Estimates, from a fitted model

For each compound: ML-estimated room-temperature thermal conductivity [W/(m K)]; ML-estimated Debye characteristic temperature [K]; ML-estimated highest optical phonon frequency [meV]
MnSe3 | 1.82 220 31.9
CsEu6GdO11 | 2.66 340 73.8
LiAlC | 26.1 960 77.0
CsBeSb (P63/mmc) | 3.88 210 66.2
TeSbI3F6 | 0.75 130 67.2
CeCrSi2 (P21/m) | 3.88 360 51.7
Si3As4O12 | 3.61 370 130
Si3Se4Cl | 2.09 170 71.8
Mo4NiSr9 | 1.26 160 28.1
CeMn4N12 | 6.3 420 206
K2PdSe2 | 1.68 200 29.4
YPdSi | 13.2 330 39.9
Rb2CdSnTe4 | 0.57 130 23.6
Ba4As2Te (I-42d) | 0.69 170 21.2
Mg8Sn3Si | 3.84 390 31.5
Co3Ni2.94Fe0.06Se4 | 3.40 300 36.7